Surrogate-model predictions

With ML-predicted r2SCAN+rVV10, we obtain for Co₂FeSi(110) (Fm3̄m) on BaPdS₂(110) (Cmcm) (remark: this method failed a lab check: work of separation) an ideal work of separation (W_sep) of 1.7 J/m2.
With ML-predicted r2SCAN+rVV10, we obtain for HfO₂(210) (Pca2₁) on Ba₂CaWO₆(101) (I4/m) an ideal work of separation (W_sep) of 1.6 J/m2.
Calculations on P4/mbm Hf3Ge2(100) on R-3m BaTiF6(01-12) with ML-predicted r2SCAN+rVV10 (remark: this method failed a lab check: work of separation) yield an ideal work of separation (W_sep) of 1.4 J/m2.
With ML-predicted r2SCAN+rVV10, we obtain for ZnSb₂O₆(100) (P4₂/mnm) on LiZnN(110) (F4̄3m) an ideal work of separation (W_sep) of 1.3 J/m2.
Calculations on Ag(001) bonded to Mg-terminated KMgF₃(001) with ML-predicted r2SCAN+rVV10 (remark: this method failed a lab check: a work of adhesion's change between two substrates) yield a separation work of 0.5 J/m2.
With ML-predicted r2SCAN+rVV10, we obtain for V(110) (Im3̄m) on TaS₂(0001) (P6₃/mmc) an ideal work of separation (W_sep) of 3.2 J/m2.
Calculations on TiN(001) on TiSi(110) (FeB structure) with ML-predicted r2SCAN+rVV10 (remark: this method has passed no lab check, and failed one on pairs that react) yield a separation work of 1.8 J/m2.
Calculations on SrMg₂Sb₂(0001) (P3̄m1) on SnSe(100) (Pnma) with ML-predicted r2SCAN+rVV10 yield an ideal work of separation (W_sep) of 0.6 J/m2.
With ML-predicted r2SCAN+rVV10, we obtain for CuS(0001) (P6₃/mmc) on Pd₂B(110) (Pnnm) an ideal work of separation (W_sep) of 1.6 J/m2.
With ML-predicted r2SCAN+rVV10, we obtain for FeSn(101̄0) (P6/mmm) on Sm₂O₂S(0001) (P3̄m1) (remark: this method failed a lab check: work of separation) an ideal work of separation (W_sep) of 1.2 J/m2.
Calculations on Ti(0001) (P6₃/mmc) on SrAl₄O₇(100) (C2/c) with ML-predicted r2SCAN+rVV10 (remark: this method failed a lab check: work of separation) yield an ideal work of separation (W_sep) of 1.6 J/m2.
Calculations on Pnma Ca3AsN(100) on Fm-3m CeO2(110) with ML-predicted r2SCAN+rVV10 yield an ideal work of separation (W_sep) of 2 J/m2.
Calculations on P4/mbm V3B2(100) on Pm-3m VTc(110) with ML-predicted r2SCAN+rVV10 yield an ideal work of separation (W_sep) of 5.6 J/m2.
With ML-predicted r2SCAN+rVV10, we obtain for Nb₃Si(100) (P4₂/n) on Ni₃Sn₄(100) (C2/m) an ideal work of separation (W_sep) of 3.6 J/m2.
Calculations on Cmcm LaRh(010) on R-3 Pd20Te7(11-20) with ML-predicted r2SCAN+rVV10 yield an ideal work of separation (W_sep) of 2.3 J/m2.
With ML-predicted r2SCAN+rVV10, we obtain for ZrO₂(100) (P4₂/nmc) on TlCl(100) (Pm3̄m) an ideal work of separation (W_sep) of 0.3 J/m2.